Estimates only: a machine-learned model predicted what each named method would give, and no value below is a calculation or measurement. Some random noise has been added.

Q: What is the surrogate DFT-HSE06 binding energy (positive if they attract) (between neutral defects) for a defect pair of In-site P and an O interstitial in ZnGaInO4 (#10, ordered alloy phase)? A: 3.1 eV.
In the case of Br on O's site next to interstitial Ti in anatase TiO2 (I41/amd), the binding energy (positive if they attract) (between neutral defects) from surrogate DFT-HSE06 is about -0.93 eV.
Entry for a W interstitial complexed with an O interstitial in gallium monophosphide: surrogate DFT-HSE06 binding energy (positive if they attract) (between neutral defects) = about 1.19 eV.
The table lists the surrogate DFT-HSE06 complex binding energy (positive means attraction) for neutral defects for a pair made of a Na substitutional on In and a Cu substitutional on In (Na_{In}–Cu_{In}) in cubic indium(III) oxide as 0.97 eV.
What does surrogate DFT-HSE06 give for the complex binding energy (energy cost of separating the pair) for neutral pair from neutral constituents of an interstitial Ag atom paired with an interstitial Au atom in GaAs (gallium arsenide)? 1.7 eV.
Here the E$_{bind}$ (energy released on pairing) for neutral defects for Cr$_{Cu}$-Zr$_{i}$ in cuprite Cu$_2$O is given by surrogate DFT-HSE06 as about 1.23 eV.
For a system consisting of Cl on S's site next to In on W's site in 2H-WS2 (P63/mmc), the surrogate DFT-HSE06 binding energy of the complex (positive = bound) for neutral defects is about 2.11 eV.
Applied to a nearest-neighbor Hf_Si–Ru_i pair in 4H-SiC, surrogate DFT-HSE06 gives the Eb (isolated defects minus complex) for neutral pair from neutral constituents as 0.8 eV.
The binding energy for neutral defects (positive = bound) that surrogate DFT-HSE06 assigns to a Cr_i-Si_Zn pair in zinc blende ZnSe (F-43m) is 0.8 eV.
